Surrogate-model predictions for known or invented materials (not calculations)

amorphous SiO₂/HfO₂ interface modified by an oxide layer of 75 at.% Ac and 25 at.% Pm on a cation basis; ML-r2SCAN meta-GGA (remark: a learned potential made the glass; this method failed a lab check; the HfO2 is largely crystalline); threshold shift -0.587 V
strontium carbodiimide (P6₃/mmc), strontium interstitial migration, ion charge: 1, path: the easiest; ML-r2SCAN on a learned potential's paths; migration barrier 0.53 eV
amorphous silicon hafnium oxynitride (Si₀.₇₁Hf₀.₂₉O₁.₆₃₄N₀.₂₄₄); ML-r2SCAN with HSE06's shift (remark: a learned potential made the glass; this method failed a lab check); predicted Tauc gap 5.15 eV
Ba3 Mg4 Sr3 Tc4 Zr6 (P1); ML-r2SCAN meta-GGA; resistivity at 300 K 123 μΩ cm